Approximate values from a learned model.

[an ML model of a dielectric-dependent hybrid + spin-orbit coupling] β-Al0.75Ga1.25O3/β-Lu2O3 on β-In0.25Ga1.75O3(001) (remark: this method failed a lab check): hole barrier from the first layer into the second = -0.5 eV
[ML-r²SCAN] YPtGa5 (P4/mmm), (112) surface: surface energy = 0.9 J/m2